Surrogate-model predictions

Q: What does ML-estimated r2SCAN give for W migration by the interstitial mechanism in InGaAs2 in P-4m2 (ordered zinc-blende, charge +6)?
A: The energy barrier for diffusion (excluding formation) is 2.07 eV.

Q: What does surrogate HSE06 give for an extra, interstitial oxygen atom beside magnesium replacing a gallium atom in wurtzite GaN?
A: The complex binding energy, Mg_Ga(0) + O_i(+1) → Mg_Ga–O_i(+1) is 1.3 eV.

Q: What does ML-predicted HSE06 give for the Cu_Ga-Ti_Ga complex in β-Ga2O3?
A: The binding energy of the +1 complex is 0.25 eV.

Task: estimate the estimated HSE06 result for Fe interstitial in the +1 charge state in bixbyite Sc2O3.
Answer: diffusion barrier 0.88 eV

Task: estimate the ML-estimated HSE06 result for the Al_Zn-Nb_Ga pair in crystalline InGaZnO4, with Ga and Zn ordered in rows.
Answer: binding energy of the pair in charge state +3 -0.54 eV

Q: What does surrogate HSE06 give for the Ta interstitial [+5] in tetragonal ZrO2?
A: The migration barrier is 3 eV.

Task: estimate the ML-predicted r2SCAN result for Nb_int with charge -1 in Si in Fd-3m (diamond-cubic).
Answer: migration barrier 2.03 eV

Q: What does ML-predicted HSE06 give for interstitial copper beside yttrium replacing a silicon atom in α-quartz SiO2?
A: The defect-pair binding energy for Y_Si(0) + Cu_i(+2) → Y_Si–Cu_i(+2) is 1.32 eV.

Task: estimate the estimated HSE06 result for the Re_Al-Sn_Al pair in wurtzite AlN (remark: shallow levels aren't counted).
Answer: location of ε(-1/-2) above the valence band edge 5.1 eV

Q: What does surrogate r2SCAN give for Ru_i with charge +1 in ZnSe (zinc-blende)?
A: The diffusion barrier is 0.67 eV.

Q: What does estimated HSE06 give for the 1NN complex of Hf substituting for Zn with a single Br atom replacing O in zincite (ZnO)?
A: The binding energy (positive if they attract) (between neutral defects) is -1.11 eV.

Q: What does ML-predicted r2SCAN give for substitutional Te on the O sublattice diffusing with a O vacancy [+2] in Y2O3 (bixbyite)?
A: The migration barrier is 2.41 eV.

Q: What does ML-predicted HSE06 give for a nearest-neighbor pair of Mo on the Cu site and La substituting for Cu in cuprite Cu2O (remark: shallow levels aren't counted)?
A: The E(+1/0) − E_VBM is 1.63 eV.

Q: What does ML-estimated r2SCAN give for interstitially diffusing Sb [0] in zinc-blende ZnTe?
A: The rate-limiting migration barrier is 0.56 eV.

Q: What does ML-predicted r2SCAN give for the W_Ni-V_Ni pair in fluorite-type NiSi2?
A: The migration barrier is 3.46 eV.

Q: What does ML-predicted r2SCAN give for Ge_Nb with a neighbouring V_Nb in Nb in Im-3m (bcc)?
A: The migration barrier is 1.01 eV.

Task: estimate the ML-estimated HSE06 result for the nearest-neighbour configuration of one S atom in place of a host O atom and Zn on the In sublattice in c-In2O3.
Answer: Fermi-level-dependent binding energy at mid-gap 1.95 eV

Task: estimate the ML-estimated HSE06 result for Zn_Si–V_Si pair, q = +2 in 3C-SiC.
Answer: hopping barrier for long-range diffusion 4.96 eV

Q: What does ML-predicted HSE06 give for the first-neighbour pair formed by the Li_i defect and the Sc_Mo substitutional defect in molybdenite (MoS2) in P63/mmc (remark: shallow levels aren't counted)?
A: The 0/-1 level relative to the VBM is 0.23 eV.

Task: estimate the ML-estimated HSE06 result for the 1NN complex of a single Ti atom replacing Al with the Sc_Al substitutional defect in α-Al2O3 in R-3c.
Answer: fixed-charge binding energy (q = 0) 0.13 eV

Task: estimate the estimated HSE06 result for Mg replacing a La atom beside C at a La site in hexagonal La2O3 in P-3m1.
Answer: binding energy for all-neutral constituents 4.56 eV

Q: What does surrogate HSE06 give for Li on Zr's site next to Si on O's site in HfZrO4 in Pc (an ordered alloy) (remark: shallow levels aren't counted)?
A: The transition level above valence band (-3/-5) is 4.24 eV.

Q: What does surrogate HSE06 give for a zinc atom occupying a cadmium site beside gallium at a cadmium site in zinc-blende CdTe?
A: The binding energy of the pair in charge state +1 is 0.07 eV.

Q: What does ML-predicted HSE06 give for P on Ga's site next to interstitial Na in zinc-blende GaP (remark: shallow levels aren't counted)?
A: The ε(+1/-1) referenced to the valence band edge is 1.68 eV.

Task: estimate the surrogate HSE06 result for a single Na atom replacing Be as a nearest neighbour of La occupying one Be site in wurtzite BeO in P63mc (remark: shallow levels aren't counted).
Answer: thermodynamic charge transition level (+2/+1) from the valence band 0.27 eV

Task: estimate the ML-estimated HSE06 result for the La_B-Cr_i complex in zinc-blende BN.
Answer: binding energy (positive if they attract) (Fermi level at mid-gap) 0.76 eV

Q: What does ML-predicted r2SCAN give for interstitially diffusing As carrying total charge +1 in rock-salt MgO?
A: The migration barrier is 0.76 eV.

Task: estimate the ML-estimated HSE06 result for a complex of substitutional indium on the silicon sublattice and a Fe_i interstitial in β-Si3N4.
Answer: binding energy of the neutral pair 3.57 eV

Q: What does ML-estimated HSE06 give for a single Cu interstitial adjacent to one Ta atom in place of a host Hf atom in monoclinic HfO2 (remark: shallow levels aren't counted)?
A: The energy of the -1/-2 transition above the valence band top is 5.43 eV.

Q: What does surrogate HSE06 give for the cerium vacancy beside hafnium substituting for cerium in ceria (CeO2) in Fm-3m?
A: The energy lowering upon pairing, Hf_Ce(0) + v_Ce(-4) → Hf_Ce–v_Ce(-4) is 0.43 eV.

Q: What does ML-HSE06 give for a complex of substitutional O on the As site and interstitial Cl at nearest-neighbour separation in zinc-blende GaAs?
A: The association energy for O_As(+1) + Cl_i(+1) → O_As–Cl_i(+2) is 0.68 eV.

Q: What does estimated HSE06 give for the Be_Ti-La_Ti complex in tetragonal SrTiO3 in I4/mcm (remark: shallow levels aren't counted)?
A: The transition level for 0/-1 relative to the VBM is 0.83 eV.